compound  theory  remark  result
largely disordered TlSc on amorphous ZrO2 with 2 O/nm² between them  ML-DFT-r2SCAN  a learned potential made the glass  rigid work of separation 4.07 J m⁻²
rock-salt ThSe(100) on top of cubic GaAs(110)  ML-r2SCAN+rVV10  this method failed a lab check  work of separation 1.23 J m⁻²